Estimates for ideal, clean interfaces

LaCu2(10-11) on top of Pd4S(100) / ML-estimated r2SCAN+rVV10 / ideal work of separation (W_sep): 3.31 J m⁻²